A fitted model's guesses for possibly hypothetical materials (not first-principles results)

crystal & symmetry & case & functional & remark & result \\
\hline
Mo$_{2}$IrRh$_{2}$ & P2/m, No. 10 & - & ML-r2SCAN meta-GGA & - & absolute value of the spin polarization at E$_{F}$ 1.9 % \\
KPb$_{2}$ScCl$_{6}$ & R3, No. 146 & - & ML-r2SCAN+rVV10 shifted to the HSE06 gap & - & ordinary refractive index at 589 nm 2.03 \\
ScFe6Te6 & Immm & - & ML-r2SCAN meta-GGA & - & Young's modulus 68 GPa \\
Ca$_{6}$Mg$_{5}$Hg$_{21}$Mo$_{3}$ & Cmmm, No. 65 & - & ML-r2SCAN meta-GGA & - & luminous transmittance of a 10 nm thick film 22.2 % \\
Al$_{4}$CoNi$_{5}$PtRh$_{3}$ & F$\bar{4}$3m, No. 216 & - & ML-r2SCAN meta-GGA & - & elastic tensor component C$_{12}$ 169 GPa \\
C$_{5}$H$_{8}$FNO$_{2}$ & P2$_{1}$2$_{1}$2$_{1}$, No. 19 & - & ML-r2SCAN+rVV10 shifted to the HSE06 gap & - & static electronic birefringence 0.058 \\
Sc$_{2}$Mn$_{3}$Co & Cmcm, No. 63 & - & ML-r2SCAN meta-GGA & - & speed of longitudinal sound waves 5.41 km s⁻¹ \\
Sr(PH4)2 & Fddd & (001) surface, from the bulk band edges & ML-r2SCAN meta-GGA & - & electron affinity 2.37 eV \\
CaEuGa$_{2}$N$_{2}$ & P4/nmm, No. 129 & - & ML-r2SCAN meta-GGA & - & average interband ε₂ between 800 and 2500 nm 12.2 \\
amorphous Co50Zr45Cr5 & - & - & ML-r2SCAN meta-GGA & a learned potential made the glass & mean bond length 2.848 Å \\
Ba$_{2}$CaCoNiO$_{5}$ & P$\bar{1}$, No. 2 & - & ML-r2SCAN meta-GGA & - & binding energy of the electron polaron 213 meV \\
K4Sr3S5F5 & P21 & - & ML-r2SCAN shifted to the HSE06 gap & - & birefringence Δn at 589 nm 0.138 \\